At the ML-r2SCAN meta-GGA level, orthorhombic Ac$_{6}$La$_{2}$Se$_{3}$SO$_{8}$ [Pmm2] shows a R (below E$_{g}$) of 0.148.
At the ML-r2SCAN meta-GGA level, Pt7Ga3 [Pmmn] shows an imaginary relative permittivity (2nk) at 633 nm of 30.6.
According to ML-r²SCAN shifted to the HSE06 gap with spin–orbit coupling, CdZnSe2 [P2] has a long-wavelength refractive index of 2.50.
At the ML-r2SCAN meta-GGA level, Zr3ScNb4Fe8 [C2] shows an elastic modulus c$_{12}$ of 92 GPa.
According to ML-r2SCAN meta-GGA, CaNiP4O12 [P21/c] has an E(next same-spin CB) − E(lowest CB) of 0.00 eV.
At the ML-r²SCAN+rVV10 level, tetragonal Al$_{2}$SnTe [I4$_{1}$/amd] shows a highest plasma frequency ω$_{p}$ in any direction of 2.54 eV.
According to ML-r2SCAN meta-GGA, monoclinic Hf$_{9}$Np$_{3}$TaTi$_{3}$N$_{16}$ [Cm] has a cohesion energy of 7.09 eV per atom.
At the ML-r²SCAN+rVV10 level, the bcc Ta(110)/rhombohedral CdCN$_{2}$(11-20) interface shows a potential step due to the interface dipole of 1.76 eV.
At the ML-r2SCAN meta-GGA level, RuBe4 [Cmcm] shows a d(log moment)/d(log volume) of 2.76.
At the ML-r2SCAN meta-GGA level, trigonal Zr$_{2}$MnGa$_{4}$Co$_{8}$ [P-3m1] shows a B/G ratio of 2.02.
According to ML-r2SCAN meta-GGA, tetragonal La$_{2}$NiAgC [P4/mmm] has an absorption cross section per unit volume of a small sphere in water from 400 to 700 nm of 23.7 μm²/μm³.
At the ML-r²SCAN+rVV10 level, the orthorhombic TaVO$_{5}$(100)/cubic Si(110) interface shows a d$_{min}$ (film–substrate) of 1.67 angstrom.